Surrogate-model predictions

Compound & Symmetry & System & Functional & E$_{b}$ (isolated defects minus complex) for La$_{Zn}^{+}$ + W$_{Zn}^{+}$ + e⁻ → (La$_{Zn}$–W$_{Zn}$)$^{+}$ [eV] \\
\hline
ZnGaInO$_{4}$ & P2/m & zinc-site tungsten paired with zinc-site lanthanum, an ordered alloy & ML-DFT-HSE06 & -0.07 \\